Rough figures, taken from calculations and perturbed at random

We ran approximate HSE06 on a pair made of substitutional In on the Hf site and substitutional Lu on the Hf site (InHf–LuHf) in monoclinic hafnium(IV) oxide (remark: the host may rearrange around In_Hf–Lu_Hf(0)) and found that its pair binding energy (neutral pair from neutral constituents, isolated defects minus complex) is 1.06 eV.